Machine-learning estimates (not calculations)

compound  method  remark  result
a-SiO2–Y2O3–Al2O3 (92.5 mol% SiO2, 5.4 mol% Y2O3, 2.2 mol% Al2O3)  ML-DFT-r2SCAN  a learned potential made the glass  estimated band gap including tail states 5.0 eV
a-Ge13As17Se31S39 (at.%)  ML-r2SCAN+D3  a learned potential made the glass  estimated band gap Eg excluding band-tail states 2.1 eV
amorphous Si41Cu34Sr25 oxynitride with 21% N  ML-DFT-r2SCAN  a learned potential made the glass  estimated band gap including tail states 2.6 eV
a-SiO2–Sc2O3 (93.6 mol% SiO2, 6.4 mol% Sc2O3)  ML-DFT-r2SCAN  a learned potential made the glass  estimated band gap including tail states 4.7 eV
a-Ge63Sb7S30 (at.%)  ML-r2SCAN+D3  a learned potential made the glass  estimated band gap Eg excluding band-tail states 1.3 eV
amorphous Si68Ta18Sr14 oxynitride with 30% N  ML-DFT-r2SCAN  a learned potential made the glass  estimated band gap including tail states 2.7 eV
a-Ge0.79Sc0.21O1.09N0.54  ML-DFT-r2SCAN  a learned potential made the glass  estimated band gap including tail states 2.8 eV
a-As22Sb12Te19Se47 (at.%)  ML-r2SCAN+D3  a learned potential made the glass  estimated band gap Eg excluding band-tail states 1.3 eV
a-Ti0.43Si0.41Y0.16O1.08N0.56  ML-DFT-HSE06  a learned potential made the glass  estimated band gap including tail states 3.2 eV
a-SiO2–SrO–Y2O3 (54.1 mol% SiO2, 37.8 mol% SrO, 8.1 mol% Y2O3)  ML-DFT-r2SCAN  a learned potential made the glass  estimated band gap including tail states 4.4 eV
amorphous Si15Ge14Sb7Se64  ML-r2SCAN+D3  a learned potential made the glass  estimated band gap Eg excluding band-tail states 1.9 eV
a-Si0.93Ta0.07O1.02N0.68  ML-DFT-r2SCAN  a learned potential made the glass  estimated band gap including tail states 2.5 eV